{"formula": "Pt₇Mn", "sg": "Fm3̄m, No. 225", "xc": "ML-r²SCAN", "remark": "without LO-TO splitting", "highest phonon wavenumber at q = 0 (without LO–TO splitting) [1/cm]": 207}
{"formula": "TaNiAs", "sg": "Pnma", "case": "(112) surface", "xc": "an ML model of the study of adsorption in HSE06+D4 (starting from r²SCAN's structures)", "E_ads(H) from HSE06+D4 [eV]": -1.1}
{"formula": "RuWO₄N", "sg": "C2/c, No. 15", "xc": "ML-r²SCAN", "average electron effective mass [m_0]": 1.1}
{"formula": "Au₈Ir₃AsTe₄", "sg": "R3̄m, No. 166", "xc": "ML-r²SCAN+rVV10", "Drude plasma energy ħΩ_p [eV]": 3.4}